Rough figures, taken from calculations and perturbed at random

formula & space group & case & theory & remark & result \\
\hline
alpha-alumina & No. 167 & hafnium substituting for aluminum complexed with an aluminum vacancy defect & approximate HSE06 hybrid DFT & - & transition level above valence band (+1/0) 0.79 eV \\
hafnium oxide & No. 29 & strontium substituting for hafnium complexed with tantalum substituting for hafnium & approximate HSE06 hybrid DFT & - & transition level above valence band (-1/-2) 4.79 eV \\
beta-gallium oxide & - & indium substituting for gallium complexed with titanium substituting for gallium & approximate HSE06 hybrid DFT & - & transition level above valence band (+1/0) 3.52 eV \\
4H-SiC & P63mc & F on C's site next to interstitial F & approximate HSE06 hybrid DFT & at or just beyond a band edge in HSE06 & transition level above valence band (0/-1) 3.11 eV \\
HZO & No. 7 & fluorine substituting for oxygen complexed with tantalum substituting for hafnium, ordered arrangement of the alloy atoms & approximate HSE06 hybrid DFT & - & transition level above valence band (+1/-2) 4.98 eV \\
wurtzite gallium nitride & No. 186 & arsenic substituting for nitrogen complexed with carbon substituting for nitrogen & approximate HSE06 hybrid DFT & - & transition level above valence band (+2/+1) 0.5 eV \\
molybdenite (molybdenum disulfide) & No. 194 & carbon substituting for sulfur complexed with fluorine substituting for sulfur & approximate HSE06 hybrid DFT & - & transition level above valence band (0/-1) 0.37 eV \\
cubic Sc2O3 & Ia-3 & Si on Sc's site next to interstitial H & approximate HSE06 hybrid DFT & - & transition level above valence band (0/-2) 5.61 eV \\
zircon-type hafnium silicate & - & titanium substituting for hafnium complexed with a silicon vacancy defect & approximate HSE06 hybrid DFT & Ti_Hf–v_Si(-4) may not be converged; the host may rearrange around Ti_Hf–v_Si(-5); Ti_Hf–v_Si(-5) may not be converged; Ti_Hf–v_Si can rearrange into a lower defect & transition level above valence band (-4/-5) 5.91 eV \\
B4 zinc oxide & - & chlorine substituting for oxygen complexed with an oxygen vacancy defect & approximate HSE06 hybrid DFT & - & transition level above valence band (+3/+1) 0.94 eV \\
2H-WSe2 & P63/mmc & N on Se's site next to N on Se's site & approximate HSE06 hybrid DFT & N_Se–N_Se(-1) has its parts in two layers & transition level above valence band (0/-1) 1.09 eV \\
cubic indium oxide & - & nitrogen substituting for oxygen complexed with the hydrogen interstitial & approximate HSE06 hybrid DFT & N_O–H_i(+4) may not be converged & transition level above valence band (+4/+3) 0.61 eV \\
rutile SnO2 & P42/mnm & F on O's site next to Zn on Sn's site & approximate HSE06 hybrid DFT & - & transition level above valence band (0/-1) 1.01 eV \\
ZB indium phosphide & - & gallium substituting for phosphorus & approximate HSE06 hybrid DFT & - & transition level above valence band (0/-1) 0.81 eV \\
w-aluminum nitride & - & germanium substituting for aluminum complexed with titanium substituting for aluminum & approximate HSE06 hybrid DFT & - & transition level above valence band (+2/+1) 2.97 eV \\
rutile germanium dioxide & - & arsenic substituting for germanium complexed with gallium substituting for germanium & approximate HSE06 hybrid DFT & at or just beyond a band edge in HSE06 & transition level above valence band (0/-2) 4.09 eV \\
diamond cubic silicon & - & substitutional aluminum complexed with the chromium interstitial & approximate HSE06 hybrid DFT & - & transition level above valence band (+1/0) 0.39 eV \\
IGZO & No. 10 & lithium substituting for zinc complexed with tungsten substituting for indium, ordered arrangement of the alloy atoms & approximate HSE06 hybrid DFT & - & transition level above valence band (+1/0) 2.93 eV \\
alpha-quartz silica & No. 154 & magnesium substituting for silicon complexed with the fluorine interstitial & approximate HSE06 hybrid DFT & Mg_Si–F_i(+2) can rearrange into a lower defect; the host may rearrange around Mg_Si–F_i(+2); Mg_Si–F_i(+1) can rearrange into a lower defect; the host may rearrange around Mg_Si–F_i(+1); Mg_Si–F_i can rearrange into a lower defect & transition level above valence band (+2/+1) 0.63 eV \\
diamond-cubic germanium & No. 227 & substitutional aluminum complexed with substitutional indium & approximate HSE06 hybrid DFT & - & transition level above valence band (0/-1) 0.22 eV \\
rhombohedral LaAlO3 & R-3c & Mg on Al's site & approximate HSE06 hybrid DFT & - & transition level above valence band (0/-1) 0.18 eV \\
sinoite (disilicon dinitride oxide) & - & aluminum substituting for silicon complexed with the hydrogen interstitial & approximate HSE06 hybrid DFT & - & transition level above valence band (0/-2) 4.47 eV \\